Values estimated by a neural network for possibly hypothetical materials (not calculations):

[ML-DFT-r2SCAN] Sr2VO4Cl [Pbcm], at 300 K: isotopically pure lattice thermal conductivity = 1.95 W/(m K)